Estimated by a model fitted to DFT

| Crystal | Case | Functional | Eb (neutral pair from neutral constituents, energy cost of separating the pair) [eV] |
|---|---|---|---|
| α-GaN | complex of gallium-site indium and the nickel interstitial | ML-estimated HSE | 0.11 |